Crystal & Space group & Case & Theory & Remark & Result \\
\hline
CsZnPdF₅ & No. 74 & - & ML-DFT (r2SCAN) & without LO-TO splitting & highest zone-center phonon frequency 556 cm⁻¹ \\
amorphous 66SnO$_{2}$·17SiO$_{2}$·17WO$_{3}$ & - & - & ML-r²SCAN+rVV10 & a learned potential made the glass & Young's modulus 90 GPa \\
Ag2ZnSnS4 & I-42m & Zn and Ag on each other's sites, charge: 0 & ML-DFT (r2SCAN) & - & energy to exchange two nearby atoms 0.22 eV \\
Cu$_{8}$As$_{2}$P & Immm & - & ML-r²SCAN+rVV10 & - & shear modulus 38.0 GPa \\
amorphous 61.3Sc$_{2}$O$_{3}$·38.7GeO$_{2}$ & - & - & ML-DFT (r2SCAN) & a learned potential made the glass & predicted gap with tail states 3.97 eV \\
LiInS2 & P1 & - & ML-DFT (r2SCAN) & - & predicted band gap 2.61 eV \\
amorphous Ge$_{24}$Te$_{19}$Se$_{31}$S$_{26}$ & - & - & ML-r²SCAN with HSE06's shift & a learned potential made the glass; this method failed a lab check & predicted Tauc gap 1.39 eV \\
Zn3MoN4 & Pmn21 & at 300 K & ML-DFT (r2SCAN) & - & isotopically pure lattice thermal conductivity 34 W/(m K) \\
ordered CsIn$_{0.5}$Al$_{0.5}$Se$_{2}$ & C2/c & (111) face & an ML model of the study of adsorption in HSE06 (starting from r²SCAN+rVV10's structures) & - & adsorption energy of S by HSE06 0.16 eV \\
BeGa$_{2}$Te$_{2}$ & P$\bar{3}$m1 & (0001) face & ML-RPBE & - & adsorption energy of OOH by RPBE 4.19 eV \\
LiBePO$_{4}$·H$_{2}$O & Pna2$_{1}$ & - & ML-DFT (r2SCAN) & - & electronic permittivity 2.37 \\
monoclinic barium magnesium disilicate & - & - & ML-r²SCAN and r²SCAN+rVV10 & - & electronic permittivity 2.87 \\
NaGa$_{5}$S$_{6}$ & P2$_{1}$/m & S$_\text{i}$ migration, path: the easiest & ML-HSE06 on a learned potential's paths & - & migration barrier 1.02 eV \\
amorphous Al$_{0.88}$Sc$_{0.12}$O$_{1.054}$N$_{0.297}$ & - & - & ML-DFT (r2SCAN) & a learned potential made the glass & formation energy -2.71 eV/atom \\
CoAl(110)/Ga$_{2}$O$_{3}$(100) (β-gallia structure) & - & - & ML-r²SCAN+rVV10 & this method failed a lab check & work of separation 0.96 J/m² \\
CaAgAsS$_{3}$ & P2$_{1}$3 & - & ML-r²SCAN+rVV10 & - & shear modulus 8.9 GPa \\
Mg$_{3}$La in contact with 6H-SiC(0001) & - & - & ML-DFT (r2SCAN) & - & interface energy 1.14 J/m² \\
Ir(001) on Ta2O5(100) (B-type pentoxide structure) & - & - & ML-r²SCAN+rVV10 with HSE06 band edges & - & electron barrier 1.53 eV \\
HgCd$_{2}$Te$_{2}$Se & Cmc2$_{1}$ & Li replacing Hg & ML-r²SCAN+rVV10 with HSE06 band edges & further charges may be stable & transition level above valence band (0/-1) 0.02 eV \\
crystalline Ti3Sc on amorphous Al2O3 with 4.5 O/nm² between them & - & - & ML-DFT (r2SCAN) & a learned potential made the glass & unrelaxed work of separation 3.31 J/m² \\
amorphous Si$_{0.57}$B$_{0.28}$Hf$_{0.09}$Al$_{0.06}$O$_{1.423}$N$_{0.271}$ & - & - & ML-r²SCAN+rVV10 & a learned potential made the glass & density 2.88 g/cm³ \\
junction between KTaO$_{3}$ and Pb$_{0.5}$Ba$_{0.5}$SnO$_{3}$, strained to Ba$_{0.5}$Pb$_{0.5}$TiO$_{3}$ (001) & - & - & an ML model of a dielectric-dependent hybrid with spin–orbit coupling & this method failed a lab check & electron barrier from the first layer into the second -0.33 eV \\
O6H15SnF6N3Ga & P-1 & - & ML-r²SCAN+rVV10 & - & hole mass 20.3 m_e \\
amorphous Fe$_{61}$Ta$_{18}$P$_{21}$ & - & - & ML-DFT (r2SCAN) & a learned potential made the glass; the modulus is about 15% above a fully relaxed glass's & Young's modulus 158 GPa \\
VMo & Cmmm & single Mo ↔ V site swap, charge: 0 & ML-DFT (r2SCAN) & - & energy to exchange two nearby atoms 0.24 eV \\
CrNbO$_{4}$ (chromium niobate) & Cmcm & - & ML-r²SCAN+U, with HSE06's ε∞ & - & static dielectric constant 12.5 \\
junction between GaSb$_{0.25}$As$_{0.75}$ and Ga$_{0.75}$Al$_{0.25}$As, strained to InP (001) & - & - & ML-HSE06 with spin–orbit coupling & this method failed a lab check & hole barrier from the first layer into the second 0.28 eV \\
ordered Cs$_{0.25}$K$_{0.75}$TlCl$_{2}$ & R$\bar{3}$m & - & ML-r²SCAN+rVV10 & - & predicted band gap 3.88 eV \\
RbScO$_{2}$ & P2$_{1}$2$_{1}$2$_{1}$ & - & ML-hybrid DFT (HSE06) & without LO-TO splitting & highest zone-center phonon frequency 742 cm⁻¹ \\
TiF$_{3}$ (titanium trifluoride) & C2/c & - & ML-r²SCAN+U and HSE06 & - & electronic permittivity 2.35 \\
junction between In$_{0.75}$Ga$_{0.25}$As$_{0.9375}$Sb$_{0.0625}$ and Al$_{0.9375}$Ga$_{0.0625}$As$_{0.3125}$Sb$_{0.6875}$, strained to GaAs$_{0.375}$Sb$_{0.625}$ (001) & - & - & ML-HSE06 with spin–orbit coupling & this method failed a lab check & electron barrier from the first layer into the second 1.12 eV \\
junction between BiScO$_{3}$ and Sr$_{0.5}$Ca$_{0.5}$Hf$_{0.25}$Sn$_{0.75}$O$_{3}$, strained to AgTa$_{0.75}$Nb$_{0.25}$O$_{3}$ (001) & - & - & an ML model of a dielectric-dependent hybrid with spin–orbit coupling & this method failed a lab check & hole barrier from the first layer into the second 1.59 eV \\